Estimates, from a fitted model

Table. ML-estimated isotropic shear modulus [GPa].
Si2Pd3 (space group P4/mbm, no. 127) is 52
In0.75Al0.25 is 8.8
BaS0.9Se0.1O4 is 21.1
Nd3AgSnSe7 is 26.5
Nb6AlSiGe4 is 100
SrAl0.88Ga0.12Ge is 34.3
Mg0.0972Mn2.3328Fe0.47Ca0.12Al1.98Si3O12 is 96
hafnium disulfate is 47.3
Cr2OFe is 81
SiC1.017B0.0145Al0.0004 is 183
N5H3Te is 7.0
rubidium copper trifluoride is 26.7
Sr3Al is 8.7
FeMo2 is 94
Na3SbO3 is 21.7
Rb4HfF8 is 14.5
LiZnF3 is 38.7
Bi0.9In0.1 is 10.5
Ti3Si0.22Ge0.78C2 is 133
YRuGe is 64
ErGe2C2 is 65
scandium orthotantalate (space group P42/mnm, no. 136) is 100
Ba2IrH2O5 is 27.3
Fe2WO4 is 49.7
SrIn2GeTe6 is 12.9
Fe2B2Ru is 121
MnC2 (space group P6222, no. 180) is 71
Ba2GdInTe4.5Se0.5 is 17.3
ordered Zr0.25Ti0.75C is 178
Y2SrCo2O7 is 78
Si0.94Al0.06O1.984H0.019 is 46.9
Nb0.414Mo0.5292Ti0.0588Co1.998 is 98